# Surrogate-model predictions (not first-principles results)

1. BaMnSe₃Sr (#63), substitutional europium on the manganese site, in the growth that favours it most: ML-r²SCAN with HSE06 band edges (remark: further charges may be stable) midgap formation energy 1.31 eV
2. terbium orthotantalate (#15), hydrogen in an interstitial position, in the growth that favours it most: ML-r²SCAN with HSE06 band edges (remark: further charges may be stable) midgap formation energy 0.98 eV
3. Ag₂Se₃Sn (#14), tin self-interstitial, in the growth that favours it most: ML-r²SCAN with HSE06 band edges (remark: further charges may be stable) midgap formation energy 1.44 eV
4. In7BN8 (Cm), Mg on In's site, in the growth that favours it most: ML-r²SCAN with HSE06 band edges (remark: further charges may be stable) midgap formation energy 1.10 eV
5. CaSc2O4 (Pnma), interstitial O, in the growth that favours it most: ML-r²SCAN with HSE06 band edges (remark: further charges may be stable) midgap formation energy 2.26 eV
6. AlNaTe₂ (#152), substitutional magnesium on the aluminum site, in the growth that favours it most: ML-r²SCAN with HSE06 band edges (remark: further charges may be stable) midgap formation energy 0.15 eV
7. Sc2Zn7Pb7O24 (C2/m), interstitial H: an ML model of the study of a defect (r²SCAN, against HSE06's band edges) (remark: further charges may be stable) formation energy of the defect with the Fermi level at mid-gap, under growth conditions that favour it -0.48 eV
8. AlCa₂O₅Sc (#46), antisite scandium on the aluminum sublattice, in the growth that favours it most: ML-r²SCAN with HSE06 band edges (remark: further charges may be stable) midgap formation energy 0.47 eV
9. Bi₂BrO₄Tb (#123), substitutional fluorine on the oxygen site, in the growth that favours it most: ML-r²SCAN with HSE06 band edges (remark: further charges may be stable) midgap formation energy -0.65 eV
10. ordered HgTe₀.₂₅S₀.₇₅ (#25), tellurium vacancy defect, in the growth that favours it most: ML-r²SCAN+rVV10 with HSE06 band edges (remark: further charges may be stable) midgap formation energy 0.42 eV
11. MgZnO2 (Pmc21), In on Zn's site, in the growth that favours it most: ML-r²SCAN with HSE06 band edges (remark: further charges may be stable) midgap formation energy -0.51 eV
12. GaMgS₄Y (#74), antisite sulfur on the yttrium sublattice, in the growth that favours it most: ML-r²SCAN with HSE06 band edges (remark: further charges may be stable) midgap formation energy 2.08 eV